# Approximate values from a learned model for real and hypothetical materials (not simulated directly)

TlAgUS3 (space group Cmcm, No. 63), V_U defect / ML-HSE06 (remark: further charges may be stable) / (−/0) level relative to the valence band maximum: 0.56 eV
junction between AlP and AlAs0.8125P0.1875 on In0.25Al0.75As(001) / ML-HSE06+SOC (remark: this method failed a lab check) / CBO (AlAs0.8125P0.1875 − AlP): 0.32 eV